Approximate values from a learned model for materials that may not exist (not calculations):

amorphous Sb40S53Se7 by ML-r²SCAN with HSE06's shift (remark: a learned potential made the glass; this method failed a lab check) → estimated Tauc gap 1.75 eV